Rough figures, taken from calculations and perturbed at random

{"compound": "corundum (aluminum oxide)", "system": "Zr_Al–Ca_Al center", "method": "approximate HSE06", "(2+/+) double donor level below the conduction band [eV]": 7.76}
{"compound": "hexagonal lanthana", "system": "Va_O–Y_La center", "method": "approximate HSE06", "(2+/+) double donor level below the conduction band [eV]": 1.69}
{"compound": "CuAu-I ordered InGaAs2", "system": "Va_Ga center, alloy in an ordered configuration", "method": "approximate HSE06", "remark": "v_Ga can rearrange into a lower defect", "(-/2-) double acceptor level below the conduction band [eV]": 0.79}
{"compound": "IGZO", "space_group": "P2/m, No. 10", "system": "Va_Ga–Al_Zn center, alloy in an ordered configuration", "method": "approximate HSE06", "remark": "the host may rearrange around Al_Zn–v_Ga(+1); Al_Zn–v_Ga(-2) can rearrange into a lower defect; Al_Zn–v_Ga can rearrange into a lower defect", "(+/2-) transition level below the conduction band [eV]": 1.58}
{"compound": "monoclinic hafnia", "system": "Ta_Hf–N_O center", "method": "approximate HSE06", "remark": "the host may rearrange around N_O–Ta_Hf(+5)", "(5+/3+) transition level below the conduction band [eV]": 5.48}
{"compound": "4H-silicon carbide", "system": "Cl_C–As_Si center", "method": "approximate HSE06", "remark": "As_Si–Cl_C(+4) may not be converged", "(4+/3+) transition level below the conduction band [eV]": 2.91}
{"compound": "β-silicon nitride", "system": "B_Si–Al_Si center", "method": "approximate HSE06", "(0/-) acceptor level below the conduction band [eV]": 4.82}
{"compound": "zinc-blende CdTe", "space_group": "F-43m", "system": "vacancy of Cd next to a vacancy of Cd", "method": "approximate HSE06", "remark": "v_Cd–v_Cd can rearrange into a lower defect", "(2-/3-) triple acceptor level below the conduction band [eV]": 0.06}
{"compound": "beta-gallium(III) oxide", "system": "S_O center", "method": "approximate HSE06", "remark": "S_O(+4) may not be converged; the host may rearrange around S_O(+4)", "(4+/2+) transition level below the conduction band [eV]": 3.67}
{"compound": "zinc(II) oxide", "system": "N_O–Cu_Zn center", "method": "approximate HSE06", "(3+/2+) triple donor level below the conduction band [eV]": 1.69}
{"compound": "2H-molybdenum disulphide", "space_group": "P63/mmc, No. 194", "system": "F_S center", "method": "approximate HSE06", "(0/-) acceptor level below the conduction band [eV]": -0.24}
{"compound": "wurtzite GaN", "space_group": "P63mc", "system": "C on Ga's site next to Li on Ga's site", "method": "approximate HSE06", "donor ionization energy (+/0) [eV]": 2.81}